| formula | method | remark | estimated Tauc band gap [eV] |
|---|---|---|---|
| glassy Sn<sub>15</sub>As<sub>35</sub>Sb<sub>21</sub>Se<sub>29</sub> (at.%) | ML-r²SCAN with HSE06's shift | a learned potential made the glass; this method failed a lab check | 0.45 |
| amorphous Sn16Te65Se19 | ML-r²SCAN with HSE06's shift | a learned potential made the glass; this method failed a lab check | 0.43 |
| glassy HfO<sub>2</sub>–Y<sub>2</sub>O<sub>3</sub>–La<sub>2</sub>O<sub>3</sub> (88.3 mol% HfO<sub>2</sub>, 7.3 mol% Y<sub>2</sub>O<sub>3</sub>, 4.5 mol% La<sub>2</sub>O<sub>3</sub>) | ML-r²SCAN with HSE06's shift | a learned potential made the glass; this method failed a lab check | 5.52 |
| glassy Hf<sub>0.64</sub>Sc<sub>0.23</sub>Al<sub>0.13</sub>O<sub>0.85</sub>N<sub>0.64</sub> | ML-r²SCAN with HSE06's shift | a learned potential made the glass; this method failed a lab check | 3.46 |